Estimated by a model fitted to DFT

crystal & method & remark & work of separation [J/m²] \\
\hline
TaN(10$\bar{1}$1) (P$\bar{6}$m2) on top of CoSn(20$\bar{2}$1) & surrogate r2SCAN+rVV10 & - & 3.4 \\
ScSe(100) on top of SrSb$_{2}$O$_{6}$(10$\bar{1}$2) & surrogate r2SCAN+rVV10 & this method failed a lab check: work of separation & 2.2 \\
P63/mmc Ho(10-10) on I4/mcm Fe2B(001) & surrogate r2SCAN+rVV10 & - & 4.1 \\
Ni$_{3}$Sn$_{4}$(100) on top of HoHg(100) & surrogate r2SCAN+rVV10 & - & 3.2 \\
Ho(10$\bar{1}$0) on top of Sr$_{3}$Sn$_{2}$O$_{7}$(100) & surrogate r2SCAN+rVV10 & this method failed a lab check: work of separation & 1.4 \\
NbAs(101) on top of Cu(111) & surrogate r2SCAN+rVV10 & - & 2.6 \\
Ag2BaSnSe4(001)/GaSb(110) stack & surrogate r2SCAN+rVV10 & - & 0.4 \\
Mo$_{2}$C(010) on top of LiOH(001) & surrogate r2SCAN+rVV10 & this method failed a lab check: work of separation & 1 \\
Pt$_{2}$Si(112) on top of Bi$_{2}$O$_{2}$Te(103) & surrogate r2SCAN+rVV10 & this method failed a lab check: work of separation & 1.3 \\
In(001) on top of La$_{2}$Sn$_{2}$O$_{7}$(100) & surrogate r2SCAN+rVV10 & this method failed a lab check: work of separation & 2 \\
ScPd$_{3}$(111) on top of SnO$_{2}$(101) & surrogate r2SCAN+rVV10 & this method failed a lab check: work of separation & 2.5 \\
P63/mmc V2AlC(0001) on I41md NbP(101) & surrogate r2SCAN+rVV10 & - & 4.6 \\
Ce(001) on Ti-ended Ti5Si3(10−11) (Mn5Si3 structure) & surrogate r2SCAN+rVV10 & this method has passed no lab check, and failed one on pairs that react & 2.9 \\
HfIr$_{3}$(111) on top of CuAl(10$\bar{1}$) & surrogate r2SCAN+rVV10 & - & 4.2 \\
Zr(0001) on B-ended VB2(0001) (aluminium diboride structure) & surrogate r2SCAN+rVV10 & this method has passed no lab check, and failed one on pairs that react & 5.9 \\
PdGa(111) on top of Pt(111) & surrogate r2SCAN+rVV10 & - & 3.4 \\
Pnma Co2Si(100) on P63/mmc Dy(0001) & surrogate r2SCAN+rVV10 & - & 4.1 \\
R32 Ni3Se2(10-11) on I4/m Hf5Te4(110) & surrogate r2SCAN+rVV10 & - & 1 \\
WSi$_{2}$(110) on top of YbIn(111) & surrogate r2SCAN+rVV10 & - & 2.5 \\
Fe$_{3}$Al$_{2}$Si$_{4}$(010) on top of Bi$_{2}$Ru$_{2}$O$_{7}$(110) & surrogate r2SCAN+rVV10 & - & 3.9 \\
tetragonal YSi$_{2}$(001) on top of cubic GaN(110) & surrogate r2SCAN+rVV10 & this method failed a lab check: work of separation & 1.7 \\
Fm-3m Ir(111) on I4/mmm WSi2(001) & surrogate r2SCAN+rVV10 & - & 4.8 \\
AgMg(110) on top of SiO$_{2}$(0001) (quartz structure) & surrogate r2SCAN+rVV10 & this method failed a lab check: a work of adhesion's change between two substrates & 0.3 \\
CaMg$_{2}$As$_{2}$(0001) on top of SnTe(100) & surrogate r2SCAN+rVV10 & - & 0.6 \\